{"compound": "Pr0.9Si0.1O1.55/AlGaAs2 insulator-semiconductor interface", "method": "ML-r²SCAN with hybrid band edges", "remark": "a learned potential made the glass; this method failed a lab check; 4f levels left out", "electron barrier [eV]": 1.4}
{"compound": "triclinic AgLa2VO6", "space_group": "P-1", "method": "ML-DFT (r2SCAN)", "static dielectric constant": 14}
{"compound": "La0.7Si0.3O1.65/GaN insulator-semiconductor interface", "method": "ML-r²SCAN with hybrid band edges", "remark": "a learned potential made the glass; this method failed a lab check", "electron barrier [eV]": 2.3}
{"compound": "trigonal SrZnAl", "space_group": "P-3", "method": "ML-DFT (r2SCAN)", "estimated band gap [eV]": 0.0}
{"compound": "trigonal Al2NS", "space_group": "P-3m1", "system": "neutral vacant sulfur site, in the sulfur-rich limit", "method": "ML-hybrid DFT (HSE06)", "formation energy [eV]": 4.2}
{"compound": "AlIn3As4", "space_group": "P4/n", "system": "interstitial In", "method": "ML-r²SCAN with HSE06 band edges", "remark": "further charges may be stable", "transition level above valence band (+1/0) [eV]": 1.0}
{"compound": "orthorhombic Na2HgGe", "space_group": "Cmcm", "system": "(111) face", "method": "ML-r²SCAN+rVV10", "surface energy [J/m²]": 0.5}
{"compound": "Bi12SiO20(100) (I23) covered by CaAg(001) (Cmcm)", "method": "ML-r²SCAN+rVV10 with HSE06 band edges", "remark": "this method failed a lab check", "electron barrier [eV]": 0.4}
{"compound": "Tl(10-10) (P6_3/mmc) on InSe(0001) (P-6m2)", "method": "ML-r²SCAN+rVV10", "remark": "this method failed a lab check", "work of separation [J/m²]": 0.3}
{"compound": "amorphous Si15S21As7Se57", "method": "ML-hybrid DFT (HSE06)", "remark": "a learned potential made the glass", "estimated gap without tail states [eV]": 2.7}
{"compound": "triclinic ordered Rb1.5Na0.125Li0.375ThS3", "space_group": "P-1", "system": "(110) face", "method": "ML-r²SCAN+rVV10", "ionization energy [eV]": 4.5}
{"compound": "rhombohedral Hf4Ti2Te6P3", "space_group": "R-3m", "method": "ML-r²SCAN+rVV10", "shear modulus [GPa]": 30}